Surrogate-model predictions

A defect pair of substitutional B on the Si site and substitutional Na on the C site in 4H-SiC was studied in surrogate HSE06, where its pair binding energy (energy released on pairing) for neutral defects equals 3.38 eV.

Within ML-estimated HSE06, a defect pair of substitutional N on the O site and substitutional Re on the Al site in theta-Al2O3 is found to have a pair binding energy (energy released on pairing) for neutral defects of 2.74 eV.

C_i migration in tetragonal ZrO2 [P42/nmc] (4+ charge state) was studied in ML-predicted r2SCAN, where its migration barrier equals 1.45 eV.

Within ML-estimated HSE06, a defect pair of substitutional Sr on the Hf site and substitutional Te on the O site in monoclinic HfO2 [P21/c] (remark: shallow levels aren't counted) is found to have a (0/2-) defect level below the bottom of the conduction band of 3.09 eV.

Within ML-estimated HSE06, a defect pair of substitutional Ba on the Ga site and substitutional Be on the Ga site in α-GaN is found to have a pair binding energy (energy released on pairing) for Fermi energy at mid-gap of 0.36 eV.

Sn on B's site next to interstitial F in h-BN [P63/mmc] was studied in ML-predicted HSE06, where its pair binding energy (energy released on pairing) for Fermi energy at mid-gap equals 2.32 eV.

A defect pair of antisite N on the Si sublattice and an interstitial Fe atom in β-Si3N4 [P63/m] was studied in surrogate HSE06 (remark: shallow levels aren't counted), where its (0/-) defect level above the top of the valence band equals 2.83 eV.

Within estimated HSE06, a defect pair of substitutional Ag on the In site and a missing Ga atom in InGaZnO4 (indium gallium zinc oxide) [P2/m] (modeled as an ordered alloy) is found to have a pair binding energy (energy released on pairing) for Fermi energy at the valence band edge of 1.11 eV.